Estimates from a network trained on simulations for materials that may not exist:

According to ML-r2SCAN+rVV10 with HSE06 band edges, a P6_3/mmc Zr2N2S(0001)/Fm-3m Tl2PtCl6(111) stack has a VBO (Zr2N2S − Tl2PtCl6) of 1.73 eV.

At the ML-r²SCAN level, the (010) surface of Hf3PbN (Cmcm) shows a work function Φ of 4.49 eV.

According to ML-r2SCAN+rVV10, the (0 1 0) face of monoclinic BeMg2Te3 (Cc, No. 9) has a valence band maximum below the vacuum level of 5.90 eV.

According to ML-r2SCAN+rVV10, Sr2TeF2 (I4/mmm) (at 300 K) has a kL (no isotope scattering) of 4.4 W/m-K.

According to ML-r²SCAN, rhombohedral K8H3Cl4F (R-3m, No. 166) has an effective mass of a hole (m*h) of 18.0 m_e.

At the ML-r2SCAN+rVV10 with HSE06 band edges level, monolayer ZrS2 on Rh(100) (remark: this method failed a lab check) shows a barrier height ΦBn of 0.68 eV.

According to ML-r²SCAN, tetragonal LaEr10ZrP8S5 (I4/m, No. 87) has a G of 64 GPa.

At the ML-r2SCAN+rVV10 with HSE06 band edges level, a Cu(111) contact to 1L-WSi2N4 (remark: this method failed a lab check) shows a barrier height ΦBn of 1.23 eV.

At the ML-HSE level, orthorhombic LiHoTiO4 (Pbcm, No. 57) shows a high-frequency dielectric constant of 4.00.

According to ML-r²SCAN, the (2 1 0) face of cubic FrZnF3 (Pm-3m, No. 221) (from the bulk band edges) has a valence band maximum below the vacuum level of 6.61 eV.

At the ML-r2SCAN+rVV10 level, triclinic ScTlSe2Br2 (P-1, No. 2) shows a G of 9.4 GPa.

According to ML-r²SCAN, a neutral Rh vacancy in Ti4Nb4Rh (I4/mmm) (Rh-rich) has a formation energy E_f of 3.52 eV.

According to ML-r²SCAN, the (001) surface of NaSc11Mo2O22 (P21) has a hydrogen adsorption energy calculated with the r²SCAN functional of -0.34 eV.

According to ML-r²SCAN, tetragonal AgCdGaSe3 (I-42d, No. 122) has a high-frequency dielectric constant ε∞ (r2SCAN) of 7.45.

According to ML-r²SCAN, trigonal LiMgO (P-3m1, No. 164) has an average linear thermal expansivity at T = 300 K of 21.2 10⁻⁶/K.

According to ML-r2SCAN+rVV10, Fddd TiGe2(010) on Fm-3m Mg2Si(111) (remark: this method failed a lab check) has a work of separation of 1.05 J m⁻².